According to ML-HSE06 hybrid DFT, Ba$_{3}$B$_{19}$O$_{7}$ [P2$_{1}$] has a predicted band gap of 0.06 eV.
According to ML-HSE06 hybrid DFT, CuBe$_{3}$AlTe$_{5}$ [P1] has an electronic permittivity of 7.24.
At the ML-r2SCAN meta-GGA level, HfO(SO$_{3}$) [Pnma] shows an energy of formation of -2.43 eV per atom.
At the ML-r2SCAN meta-GGA level, the (103) surface of SrHf2N2 [I4/mmm] shows a work function of 2.93 eV.
At the ML-r2SCAN meta-GGA level, TiGa$_{3}$Si$_{2}$(211) surface [P4/mbm] shows a work function of 4.29 eV.
According to ML-HSE06 with spin–orbit coupling, the In$_{x}$Ga$_{1-x}$As (x = 0.0625)/In$_{0.25}$Ga$_{0.75}$As$_{0.25}$P$_{0.25}$Sb$_{0.5}$ heterojunction, strained to InSb (110) (remark: this method failed a lab check) has an electron barrier from the first layer into the second of 0.45 eV.
At the ML-r2SCAN+rVV10 with HSE06 band edges level, Pm-3m KZnF3(110) on Fm-3m KBr(110) shows a valence offset (film less substrate) of -1.53 eV.
According to ML-r2SCAN meta-GGA, ordered Zr$_{2.5}$Ti$_{0.5}$Ge$_{2}$N$_{2}$ [R$\bar{3}$m] has an energy of formation of -1.26 eV per atom.
According to ML-r2SCAN meta-GGA, TaCrAu$_{4}$(112) surface [P4/mmm] has a surface energy of 1.38 J/m².
At the ML-r2SCAN meta-GGA level, a dicobalt silicide contact on Ga$_{2}$AsP(001) shows an interface energy of 1.55 J/m².
At the ML-r2SCAN meta-GGA level, CaMgTl$_{4}$Si$_{2}$P$_{8}$(111) surface [P$\bar{1}$] shows a surface energy of 0.42 J/m².
According to ML-r2SCAN with hybrid band edges, a-Si$_{0.7}$Al$_{0.3}$O$_{1.85}$ on top of gallium nitride (remark: a learned potential made the glass; this method failed a lab check) has an electron barrier of 3.93 eV.